Estimates, from a fitted model

For each compound: ML-estimated zero-frequency dielectric constant; ML-estimated melting temperature [K]; ML-estimated highest zone-centre phonon frequency [cm⁻¹]; ML-estimated bulk modulus [GPa]
CuNa₂O₄Ti, 10.6 1400 755 79
CoGe₃O₉Pb (P6̄c2, #188), 10.7 1400 867 123
Ca3CoNb2Se9 (P-3m1), 18.1 1400 301 46.4
ErCd2O4, 15.3 1700 606 137
BiLiO₆Si₂, 11.4 1300 1075 70
Ba₃O₁₅Pm₄Ta₂Zn, 24.6 2100 741 134
MgS₇Si₂Sr₂, 9.0 1400 603 47.4
BaTi0.9Fe0.1S3, 44.1 1400 396 58
Mn₀.₀₂Co₁.₉₈GeO₄, 10.3 1800 767 190
PbSn₀.₂Ti₀.₈O₃, 195 1300 788 81
Nd₀.₉Gd₀.₁AlS₃ (R3̄c, #167), 20.4 1400 444 87
Dy₂MnN₅Pb, 25.4 1600 787 133
Bi2S3Hg2O2, 51 950 553 41.9
Sr5Ta3.12Sb0.88O15, 26.5 2100 896 126
Br₄MnRb₂, 6.2 810 179 15.5
SeO, 8.1 500 676 18.6